Learned estimates of DFT results for possibly hypothetical materials (not simulated directly).

ML-r2SCAN+rVV10 predicts that In0.12Te0.17S0.71 glass (remark: a learned potential made the glass) has a formation energy of -0.09 eV/atom. ML-DFT-r2SCAN gives the ErZn12–GaN(000-1) interface an interface energy of 1.24 J/m². ML-r2SCAN with HSE06's shift predicts that Hf0.49Ti0.3P0.21O2.105 glass (remark: a learned potential made the glass; this method failed a lab check) has an estimated Tauc gap of 4.34 eV. ML-DFT-r2SCAN gives radium selenide (RaSe) in Fm-3m, no. 225 (temperature: 300) a mean lattice thermal conductivity with one isotope of each element at 300 K by the Boltzmann equation in r2SCAN of 6.6 W/(m K).